## tetragonal Ca4As2O (space group I4/mmm), at 300 K
ML-DFT-r2SCAN results
kL (no isotope scattering): 3.0 W/mK

## monoclinic AgInTeS (space group Cc)
ML-r²SCAN+rVV10 results
isotopically pure average lattice thermal conductivity at 300 K (r2SCAN, BTE): 0.8 W/mK

## trigonal BaSr2Bi2 (space group P-3m1), at 300 K
ML-r²SCAN+rVV10 results
kL (no isotope scattering): 1.7 W/mK

## orthorhombic CuAlO(AsO4) (space group Pnma), at 300 K
ML-r²SCAN+U results
kL (no isotope scattering): 6 W/mK

## triclinic Sr2YBiSe5 (space group P-1)
ML-r²SCAN+rVV10 results
isotopically pure average lattice thermal conductivity at 300 K (r2SCAN, BTE): 1.5 W/mK

## cubic Sr2LuSbO6 (space group Fm-3m), at 300 K
ML-DFT-r2SCAN results
kL (no isotope scattering): 2.7 W/mK

## tetragonal MgNb2O4 (space group I41/a), at 300 K
ML-r²SCAN+U results
kL (no isotope scattering): 30 W/mK

## CdGa4As4S (space group R3m), temperature: 300
ML-DFT-r2SCAN results
isotopically pure average lattice thermal conductivity at 300 K (r2SCAN, BTE): 17 W/mK

## orthorhombic ZnCd2SeS2 (space group Cmc21)
ML-r²SCAN+rVV10 results
isotopically pure average lattice thermal conductivity at 300 K (r2SCAN, BTE): 6 W/mK

## rhombohedral SrHBr (strontium hydride bromide) (space group R32), at 300 K
ML-r²SCAN+rVV10 results
kL (no isotope scattering): 3 W/mK

## tetragonal Li7TaN4 (space group P42/nmc), at 300 K
ML-DFT-r2SCAN results
kL (no isotope scattering): 6 W/mK

## orthorhombic RbNbN2 (space group Pbca), temperature: 300
ML-DFT-r2SCAN results
isotopically pure average lattice thermal conductivity at 300 K (r2SCAN, BTE): 1.3 W/mK

## triclinic NaAl5Ag2P4S3 (space group P-1), at 300 K
ML-r²SCAN+rVV10 results
kL (no isotope scattering): 1.4 W/mK

## Pt2GeS6 (space group C2/m), at 300 K
ML-r²SCAN+rVV10 results
kL (no isotope scattering): 33 W/mK

## tetragonal CsCa8Si3Te2As7 (space group I-42d), at 300 K
ML-r²SCAN+rVV10 results
kL (no isotope scattering): 1.2 W/mK

## monoclinic MgHgAu4O8 (space group P2/c), temperature: 300
ML-DFT-r2SCAN results
isotopically pure average lattice thermal conductivity at 300 K (r2SCAN, BTE): 3.2 W/mK

## hexagonal FrAlPo2 (space group P63/mmc), at 300 K
ML-r²SCAN+rVV10 results
kL (no isotope scattering): 0.9 W/mK

## In2SnS (space group I-42d), at 300 K
ML-r²SCAN+rVV10 results
kL (no isotope scattering): 4 W/mK

## monoclinic Ni3Mo2O8(TeO3) (space group C2/m), at 300 K
ML-r²SCAN+U results
kL (no isotope scattering): 5 W/mK

## orthorhombic Y6AlGa2Sb3O21 (space group Pbcn), at 300 K
ML-DFT-r2SCAN results
kL (no isotope scattering): 4 W/mK

## triclinic Sn9Ge6Pb5S20 (space group P-1), temperature: 300
ML-r²SCAN+rVV10 results
isotopically pure average lattice thermal conductivity at 300 K (r2SCAN, BTE): 0.7 W/mK

## orthorhombic CuC2O4·3H2O (space group Pcca), at 300 K
ML-r²SCAN+U results
kL (no isotope scattering): 2.0 W/mK

## monoclinic Cs5Au5HgBi4 (space group P2/m), at 300 K
ML-DFT-r2SCAN results
kL (no isotope scattering): 0.24 W/mK

## triclinic Mg2Sc3O8 (space group P-1), at 300 K
ML-r²SCAN+U results
kL (no isotope scattering): 7 W/mK

## rhombohedral Lu3BO6 (space group R-3), at 300 K
ML-DFT-r2SCAN results
kL (no isotope scattering): 8 W/mK

## triclinic LaMg2Ti2GaN6 (space group P1), at 300 K
ML-DFT-r2SCAN results
kL (no isotope scattering): 6 W/mK

## rhombohedral Ca2CdGeRu3S3F6 (space group R3), temperature: 300
ML-DFT-r2SCAN results
isotopically pure average lattice thermal conductivity at 300 K (r2SCAN, BTE): 1.8 W/mK

## rhombohedral Na3Nd3As2S12 (space group R-3m), at 300 K
ML-r²SCAN+rVV10 results
kL (no isotope scattering): 0.7 W/mK

## triclinic Na2CoP2O7 (sodium cobalt pyrophosphate) (space group P1), at 300 K
ML-r²SCAN+U results
kL (no isotope scattering): 1.5 W/mK

## monoclinic Cs5As5S4O6 (space group Pc), at 300 K
ML-DFT-r2SCAN results
kL (no isotope scattering): 0.3 W/mK

## monoclinic KFeVS3 (space group P21/m), at 300 K
ML-DFT-r2SCAN results
kL (no isotope scattering): 2.5 W/mK

## tetragonal MgIn2GeN4 (space group I-42m), at 300 K
ML-DFT-r2SCAN results
kL (no isotope scattering): 56 W/mK